These calculated values have been blurred a little, so none is exact.

For the (1−/0) level relative to the valence band maximum of the beryllium-zinc pair (Be_Al–Zn_Al) in AlN, approximate PBE0 yields 1.45 eV.
At the approximate PBE0 level, the (2−/1−) level relative to the valence band maximum for Ga on Hf's site next to W on Hf's site in HfZrO4 (Pc, an ordered alloy) (remark: a level of Ga_Hf–W_Hf may be missing) is 5.04 eV.
In the approximate r²SCAN description of the hafnium-lithium pair (Hf_Ga–Li_Ga) in β-Ga₂O₃ (C2/m), the (1−/0) level relative to the valence band maximum is about 0.5 eV.
With exchange and correlation described by approximate r²SCAN, the (0/3+) level relative to the valence band maximum for the nitrogen-hydrogen pair (N_O–Hᵢ) in cubic Sc₂O₃ is about 0.60 eV.
Note on Mg on Zn's site next to a vacancy of In in InGaZnO4 (P2/m, an ordered alloy) (remark: Mg_Zn–v_In(-2) can rearrange into a lower defect; Mg_Zn–v_In(-3) can rearrange into a lower defect; Mg_Zn–v_In can rearrange into a lower defect): (3−/2−) level relative to the valence band maximum with approximate HSE06 is 1.90 eV.
The approximate PBE0 value of the (1+/5+) level relative to the valence band maximum for the carbon-gallium pair (C_N–Ga_Al) in AlN (remark: C_N–Ga_Al(+5) may not be converged) is 0.87 eV.
If approximate PBE0 is used for the nitrogen vacancy in cubic BN (F4̄3m) (remark: v_N can rearrange into a lower defect), the resulting (1−/0) level relative to the valence band maximum is 4.9 eV.
Density functional theory with approximate r²SCAN puts the (1−/0) level relative to the valence band maximum for the lithium-scandium pair (Li_Al–Sc_Al) in AlN at 0.6 eV.
Modelling C on O's site next to N on O's site in HfO2 (Pca21) with approximate PBE0, one finds that the (1+/3+) level relative to the valence band maximum is about 3.60 eV.
For the carbon-fluorine pair (C_O–Fᵢ) in baddeleyite (ZrO₂) (remark: C_O–F_i(+3) can rearrange into a lower defect; C_O–F_i(+2) can rearrange into a lower defect; C_O–F_i can rearrange into a lower defect), the approximate r²SCAN (2+/3+) level relative to the valence band maximum is about 2.40 eV.
We report the approximate HSE06 (0/1+) level relative to the valence band maximum for Na on Mg's site next to Ti on Mg's site in MgO (Fm-3m) as about 3.3 eV.
The (1+/3+) level relative to the valence band maximum that approximate r²SCAN assigns to the carbon-zirconium pair (C_O–Zr_Hf) in ferroelectric orthorhombic HfO₂ is about 1.81 eV.
Note that the approximate HSE06 (1−/0) level relative to the valence band maximum for C on Si's site next to P on Si's site in β-Si3N4 (P63/m) is 4.45 eV.
For the gallium-hafnium pair (Ga_Al–Hf_Al) in θ-Al₂O₃ (C2/m), approximate HSE06 gives the (1−/1+) level relative to the valence band maximum as about 5.10 eV.
The short answer is that the approximate PBE0 (1−/1+) level relative to the valence band maximum for the nitrogen-vacancy pair (N_O–V_O) in ZnO is about 2.6 eV.
The approximate r²SCAN data give the (2−/2+) level relative to the valence band maximum for the nitrogen-nitrogen pair (N_O–N_O) in hexagonal La₂O₃ (remark: a level of N_O–N_O may be missing) as 2.45 eV.
The short answer is that the approximate HSE06 (2−/0) level relative to the valence band maximum for the yttrium-hydrogen pair (Y_Hf–Hᵢ) in m-HfO₂ is about 4.1 eV.
The (3−/1−) level relative to the valence band maximum for Al on Y's site next to Ge on Y's site in cubic Y2O3 (Ia-3) (remark: some electrons of Al_Y–Ge_Y(-3) may be the host's own), according to approximate HSE06, is 4.76 eV.
